Machine-learning estimates, not calculations

| Formula | Symmetry | System | Functional | Remark | Result |
|---|---|---|---|---|---|
| monoclinic ZrO2 | P21/c | As on O's site next to Ca on Zr's site | ML-estimated HSE06 | - | binding energy (positive if they attract) (between neutral defects) 3.67 eV |
| monoclinic HfO2 | P21/c | P on O's site next to interstitial Cu | ML-estimated HSE06 | - | binding energy (positive if they attract) (P_O(+2) + Cu_i(+2) → P_O–Cu_i(+4)) 0.11 eV |
| wurtzite AlN | P63mc | Te on N's site next to Y on Al's site | ML-predicted HSE06 | - | binding energy (positive if they attract) (Te_N(+1) + Y_Al(0) → Te_N–Y_Al(+1)) 0.18 eV |
| SiC | F-43m | Ni migration by the vacancy mechanism, 3C, on Si's site, paired with a vacancy of Si, charge -1 | ML-r2SCAN | - | migration barrier 3.68 eV |
| α-quartz SiO2 | P3221 | Se on O's site next to interstitial Cu | estimated HSE06 | - | binding energy (positive if they attract) (Se_O(0) + Cu_i(+1) → Se_O–Cu_i(+1)) 0.48 eV |
| α-Al2O3 | No. 167 | Fe-Zn pair (Fe_{Al}–Zn_{Al}) | ML-estimated HSE06 | shallow levels aren't counted | transition level above valence band (+1/0) 0.95 eV |
| wurtzite BeO | No. 186 | Ti hopping between interstitial positions, neutral charge state | estimated HSE06 | - | migration barrier 1.24 eV |
| diamond cubic Si | Fd-3m | interstitial Cr next to interstitial Fe | surrogate HSE06 | shallow levels aren't counted | transition level below conduction band (+1/0) 0.11 eV |
| GaN | - | C-Cu pair (C_{Ga}–Cu_{i}) | estimated HSE06 | - | binding energy (positive if they attract) (C_Ga(+1) + Cu_i(+2) → C_Ga–Cu_i(+3)) 0.42 eV |